Rough figures, taken from calculations and perturbed at random.

Turning to the Nb–vacancy complex (Nb_Ti–Va_Ti) in tetragonal strontium titanium oxide (I4/mcm) (remark: sensitive to the host's soft mode; the perfect host can distort, which the reference lacks; Nb_Ti–v_Ti can rearrange into a lower defect; v_Ti can rearrange into a lower defect), the approximate HSE binding energy (positive if they attract) (Nb_Ti(+1) + v_Ti(-4) → Nb_Ti–v_Ti(-3)) amounts to about -0.2 eV.
In the case of the Bi–Ga complex (Bi_Si–Ga_Si) in elemental silicon-I, the lowest energy found relative to the nearest pair (charge 0, 4.52 Å apart) from approximate r²SCAN is 0.32 eV.
In the case of the Ga–N complex (Ga_Al–N_O) in alpha-aluminium oxide, the transition level above valence band (0/-1) from approximate PBE0 is about 3.22 eV.
[approximate r²SCAN] The migration barrier (in all three dimensions) for the Mn–vacancy pair moving on the Mo sublattice in molybdenum (Mo) (Im3̄m, bcc) is 0.9 eV.
Evaluating the shift of the electron barrier for the gallium dopant replacing silicon at site 3 of atomic plane 3 (coordinated by 4 Si) at the interface between silicon and amorphous Co₀.₅₀Si₀.₅₀, sample 2 with approximate r2SCAN (VASP, relaxed) gives about 0.20 eV.
We consider F_i at the AlAs/GaAs(001) heterointerface (1.56×10¹⁴ atoms/cm²), for which the approximate HSE segregation energy (from the interior of AlAs) is -0.1 eV.
The value we adopt for the approximate r²SCAN unrelaxed work of separation of a film of crystalline Hf₃NbN₄ on ZrO₂, with 4.5 interfacial O atoms per nm² (remark: a learned potential made the glass) is 5.88 J/m².
